These calculated values have been blurred a little, so none is exact

compound & symmetry & system & method & remark & result \\
\hline
m-HfO$_2$ & - & Mg$_\text{Hf}$-Sn$_\text{Hf}$ associate & approximate HSE & the host may rearrange around Mg_Hf–Sn_Hf(+1); a lower state of Mg_Hf–Sn_Hf(+1) may be missing; the host may rearrange around Mg_Hf(+1) & E$_b$ (isolated defects minus complex) for Mg$_\text{Hf}^{+}$ + Sn$_\text{Hf}^{0}$ ⇌ (Mg$_\text{Hf}$–Sn$_\text{Hf}$)$^{+}$ 0.46 eV \\
4H-SiC & P63mc & As on Si's site next to P on C's site & approximate HSE & As_Si–P_C(0) can rearrange into a lower defect & E$_b$ (isolated defects minus complex) for As$_\text{Si}^{+}$ + P$_\text{C}^{+}$ + 2 e⁻ ⇌ (As$_\text{Si}$–P$_\text{C}$)$^{0}$ 0.49 eV \\
anatase TiO$_2$ & I4$_1$/amd & N$_\text{O}$-V$_\text{O}$ associate & approximate HSE & N_O–v_O(+1) is lower with its parts further apart; a level of N_O–v_O may be missing & E$_b$ (isolated defects minus complex) for neutral pair from neutral constituents 2.77 eV \\
wurtzite GaN & P63mc & Al on Ga's site next to interstitial Ga & approximate HSE & Al_Ga–Ga_i(+3) has rearranged away from the named sites & E$_b$ (isolated defects minus complex) for Fermi level at the valence band maximum 0.52 eV \\
zinc-blende GaAs & - & C$_\text{As}$-Si$_\text{Ga}$ associate & approximate HSE & - & E$_b$ (isolated defects minus complex) for neutral pair from neutral constituents 1.65 eV \\
monoclinic ZrO$_2$ & - & F$_\text{O}$-F$_\text{i}$ associate & approximate HSE & F_O–F_i can rearrange into a lower defect; the host may rearrange around F_i(0); F_i can rearrange into a lower defect & E$_b$ (isolated defects minus complex) for neutral pair from neutral constituents 4.62 eV \\
rutile SnO2 & P42/mnm & F on O's site next to a vacancy of Sn & approximate HSE & F_O–v_Sn(+2) can rearrange into a lower defect; the host may rearrange around F_O–v_Sn(+2); a lower state of F_O–v_Sn(+2) may be missing; F_O–v_Sn can rearrange into a lower defect; v_Sn(0) can rearrange into a lower defect; the host may rearrange around v_Sn(0); v_Sn can rearrange into a lower defect & E$_b$ (isolated defects minus complex) for F$_\text{O}^{+}$ + V$_\text{Sn}^{0}$ + h⁺ ⇌ (F$_\text{O}$–V$_\text{Sn}$)$^{2+}$ 1.9 eV \\